Estimates from a network trained on simulations

With an ML model of the study of a defect (r2SCAN+rVV10, against HSE06's band edges), we obtain for nickel incorporated on the tin sublattice (Ni_Sn) in Sn₂Mg₂AsP₃ (space group C2, #5) (remark: further charges may be stable) a defect formation energy E_f (EF at midgap, most favorable chemical potentials) of 2.67 eV.
Calculations on NbPd3 on H-terminated diamond(001) with ML-r2SCAN yield an interface energy E_int of 1.88 J/m^2.
Calculations on iridium incorporated on the aluminum sublattice (Ir_Al) in Al₂SiTe (space group I-42d, #122) with ML-HSE06 (remark: further charges may be stable) yield an ε(0/-1) − Ev of 0.96 eV.
Calculations on the sulvanite-type Cu₃TaTe₄(110)/hexagonal MoS₂(0001) heterointerface with ML-r2SCAN+rVV10 with HSE06 band edges yield a valence-band edge of Cu₃TaTe₄ above that of MoS₂ of 0.94 eV.